Machine-learning estimates, not calculations

According to estimated r²SCAN+rVV10, cubic ScAl3 (111) deposited on hexagonal BN (0001) (remark: this method failed a lab check: work of separation) has a work of separation W_sep of 0.34 J m-2.